Output of a DFT surrogate (not first-principles results).

With ML-DFT-r2SCAN, we obtain for the C_Rh + Rh_C antisite pair in tetragonal RhLaCN (P4/nmm) (charge: 0) an antisite pair formation energy (nearby sites) of 3.59 eV.
With ML-DFT-r2SCAN, we obtain for amorphous SiO2/HfO2 with an oxide layer of 75% Ag and 25% Hg (remark: a learned potential made the glass; this method failed a lab check; the HfO2 is largely crystalline) a Vth change of -0.882 V.
With ML-DFT-r2SCAN, we obtain for hexagonal TcFr2F9 (P-62m) an electron effective mass of 24.0 m_e.
Calculations on a film of fluorite-type PtIn2(111) on hexagonal Hf3Al3C5(0001) with ML-r2SCAN+rVV10 (remark: this method failed a lab check) yield a work of separation (WoS) of 2.19 J/m².
Calculations on the (101) surface plane of monoclinic Al4Ti7GeP3 (P2) with ML-RPBE yield a DFT (RPBE) adsorption energy for O* of -2.28 eV.
With ML-DFT-r2SCAN, we obtain for ZrRu on amorphous SiO2 (remark: a learned potential made the glass) a W_sep (unrelaxed) of 2.25 J/m².
With ML-DFT-r2SCAN, we obtain for orthorhombic Zn3P2O8 (Cmce) a bulk elastic modulus of 110 GPa.
With ML-r2SCAN+rVV10 with HSE06 band edges, we obtain for Fd-3m Pd13Te3(100) on F-43m GaAs(110) (remark: this method failed a lab check) an electron Schottky barrier of 0.78 eV.
With ML-DFT-HSE06, we obtain for a neutral O vacancy in Ag2HfTeO6 (R3) (O-rich) a formation energy of 2.37 eV.
Calculations on monolayer GaS on Nb(110) with ML-r2SCAN+rVV10 with HSE06 band edges (remark: this method failed a lab check) yield an electron Schottky barrier of 1.51 eV.
With ML-r2SCAN+rVV10, we obtain for tetragonal ZnBaSe2 (I-42d) an estimated band gap of 1.95 eV.
Calculations on monoclinic InAu11Ca (C2/m) with ML-DFT-r2SCAN yield a bulk elastic modulus of 120 GPa.
With ML-DFT-r2SCAN, we obtain for monoclinic ZrMn6GeRh8 (Cm) a plasma frequency of 2.71 eV.
With ML-r2SCAN+rVV10, we obtain for the (3-2-12) surface plane of rhombohedral TaFrF6 (R-3) a surface energy per unit area of 0.22 J/m².
With ML-DFT-r2SCAN, we obtain for La in dilute solid solution in Pd a solution energy E_sol (elemental solute reference) of -2.61 eV.
Calculations on triclinic Tl8MnGa4Al3O20H4 (P1) with ML-DFT-r2SCAN yield an elastic shear modulus of 22.2 GPa.